Surrogate-model predictions

## TiTc(100)/KPrS2(10-14) interface
estimated r2SCAN+rVV10 results
remark: this method failed a lab check: work of separation
W_sep: 1.67 J/m2

## titanium monoselenide (10-10)/Co2FeAl(111) interface
estimated r2SCAN+rVV10 results
W_sep: 2.85 J/m2

## Fm-3m Rh(110) on Fm-3m Ca(100)
estimated r2SCAN+rVV10 results
W_sep: 3.4 J/m2

## Cr5B3(001)/SrPd2(100) interface
estimated r2SCAN+rVV10 results
W_sep: 3.35 J/m2

## silver(110)/perovskite calcium stannate (001) interface
estimated r2SCAN+rVV10 results
remark: this method failed a lab check: work of separation
W_sep: 1.1 J/m2

## Ca(001) on Li3PO4(110) (lithiophosphate structure)
estimated r2SCAN+rVV10 results
remark: this method failed a lab check: a work of adhesion's change between two substrates
W_sep: 0.66 J/m2

## vanadium phosphide (10-10)/thorium(111) interface
estimated r2SCAN+rVV10 results
W_sep: 2.77 J/m2

## YNi2(111)/hexagonal cobalt(0001) interface
estimated r2SCAN+rVV10 results
W_sep: 3.57 J/m2